lithium copper manganese oxide (LiCuMn2O6) (No. 8) by ML-r2SCAN+U => DOS effective mass md* of the conduction band 5.1 mₑ
cubic perovskite rubidium tantalate by ML-r2SCAN+rVV10 => DOS effective mass md* of the conduction band 1.68 mₑ
Pr3Gd3Mn2Al2S14 (No. 35) by ML-DFT (r2SCAN) => DOS effective mass md* of the conduction band 5.8 mₑ
RbEu(BH4)3 (No. 18) by ML-DFT (r2SCAN) => DOS effective mass md* of the conduction band 0.81 mₑ
YVSbO6 (Cc) by ML-r2SCAN+U => DOS effective mass md* of the conduction band 5.7 mₑ
tantalum tin lead bromide (Ta2SnPbBr14) (No. 1) by ML-r2SCAN+rVV10 => DOS effective mass md* of the conduction band 5.8 mₑ
Ra4MnSn3O12 (Im-3m) by ML-r2SCAN+U => DOS effective mass md* of the conduction band 1.60 mₑ
Cs4SrTe3O12 (No. 33) by ML-DFT (r2SCAN) => DOS effective mass md* of the conduction band 0.57 mₑ